Estimates for ideal, clean interfaces

Hf₂Si(001) [I4/mcm]/ZrN(100) [Fm-3m] stack
functional: ML-r2SCAN+rVV10
work of separation: 3.28 J/m²

CoSi(100) [P2₁3]/NbRuSb(100) [F-43m] stack
functional: ML-r2SCAN+rVV10
remark: this method failed a lab check: work of separation
work of separation: 2.85 J/m²

BaMoO₃(100) [Pm-3m]/Pt₂Si(112) [I4/mmm] stack
functional: ML-r2SCAN+rVV10
work of separation: 1.78 J/m²

Pnma Cr3C(001) on Pm-3m LaZn(100)
functional: ML-r2SCAN+rVV10
work of separation: 3.71 J/m²

ScAl₃N₄(010) [Cm] [wurtzite (11-20)]/NaMgF₃(010) [Pnma] stack
functional: ML-r2SCAN+rVV10
work of separation: 1.95 J/m²

Pm-3m CsAu(110) on R-3m Sr2NBr(10-14)
functional: ML-r2SCAN+rVV10
work of separation: 0.47 J/m²

P63/mmc Ti2GaN(0001) on P63/mmc Os(0001)
functional: ML-r2SCAN+rVV10
work of separation: 5.84 J/m²

HfIr₃(100) [Pm-3m]/Cu₂CdGeTe₄(001) [I-42m] stack
functional: ML-r2SCAN+rVV10
remark: this method failed a lab check: work of separation
work of separation: 2.85 J/m²

CoAl(110) [Pm-3m]/HfTe₃(001) [P2₁/m] stack
functional: ML-r2SCAN+rVV10
work of separation: 1.77 J/m²

WTe₂(001) [Pmn2₁]/AcH₂(111) [Fm-3m] stack
functional: ML-r2SCAN+rVV10
work of separation: 1.02 J/m²

P63/mmc Cd(0001) on Pnma CoB(210)
functional: ML-r2SCAN+rVV10
work of separation: 1.85 J/m²

I4/mcm Zr2Ni(101) on R-3m PtCoO2(01-12)
functional: ML-r2SCAN+rVV10
work of separation: 4.15 J/m²

TiAl(101) on SiO2(110) (rutile structure)
functional: ML-r2SCAN+rVV10
remark: this method failed a lab check: a work of adhesion's change between two substrates
work of separation: 1.39 J/m²

V₆C₅(0001) [P3₁12]/Co(100) [Fm-3m] stack
functional: ML-r2SCAN+rVV10
work of separation: 5.44 J/m²

Fm-3m ScSe(100) on P-421c Pd4Se(110)
functional: ML-r2SCAN+rVV10
work of separation: 2.77 J/m²

P213 CoSi(111) on R-3m Ti8C5(0001)
functional: ML-r2SCAN+rVV10
work of separation: 5.04 J/m²

Mo₃Al₂C(100) [P4₁32]/NdSb(100) [Fm-3m] stack
functional: ML-r2SCAN+rVV10
work of separation: 2.13 J/m²

Cu₃Au(111) [Pm-3m]/In₆WO₁₂(0001) [R-3] stack
functional: ML-r2SCAN+rVV10
remark: this method failed a lab check: work of separation
work of separation: 1.1 J/m²

F-43m InSb(110) on R-3m NiBr2(0001)
functional: ML-r2SCAN+rVV10
work of separation: 0.22 J/m²

Pm-3m PaIr3(111) on R-3m PtTe(0001)
functional: ML-r2SCAN+rVV10
work of separation: 2.13 J/m²

Ag(110) [Fm-3m]/AgCuS(110) [Cmcm] stack
functional: ML-r2SCAN+rVV10
remark: this method failed a lab check: work of separation
work of separation: 1.31 J/m²

ZrMo₂O₈(001) [C2/c]/CuGaSe₂(110) [I-42d] stack
functional: ML-r2SCAN+rVV10
work of separation: 0.52 J/m²

HoRh(100) [Pm-3m]/GaGeTe(0001) [R-3m] stack
functional: ML-r2SCAN+rVV10
remark: this method failed a lab check: work of separation
work of separation: 1.56 J/m²

VB₂(10-12) [P6/mmm]/K(100) [Im-3m] stack
functional: ML-r2SCAN+rVV10
work of separation: 1.28 J/m²

Pm-3m Ti3AlN(100) on Pnma TiB(001)
functional: ML-r2SCAN+rVV10
work of separation: 5.62 J/m²

PtAl(110) [P2₁3]/AlP(110) [F-43m] stack
functional: ML-r2SCAN+rVV10
remark: this method failed a lab check: work of separation
work of separation: 2.13 J/m²

Al₃Sc(111) deposited on Ta₂Si(112)
functional: ML-r2SCAN+rVV10
remark: this method has passed no lab check, and failed one on pairs that react
work of separation: 3.21 J/m²

Ag₂O(110) [Pn-3m]/LiC(101) [Immm] stack
functional: ML-r2SCAN+rVV10
work of separation: 1.3 J/m²

HgCdTe₂(100) [P-4m2] [zincblende (110)]/Bi₂Al₄O₉(100) [Pbam] stack
functional: ML-r2SCAN+rVV10
work of separation: 0.24 J/m²

P6/mmm AlB2(10-11) on Pnnm FeAs2(010)
functional: ML-r2SCAN+rVV10
remark: this method failed a lab check: work of separation
work of separation: 1.45 J/m²

Pm-3m RuAl(110) on P63/mmc MoTe2(0001)
functional: ML-r2SCAN+rVV10
remark: this method failed a lab check: work of separation
work of separation: 1.45 J/m²

TiAl(101) deposited on Si-terminated CoSi(111)
functional: ML-r2SCAN+rVV10
remark: this method has passed no lab check, and failed one on pairs that react
work of separation: 3.79 J/m²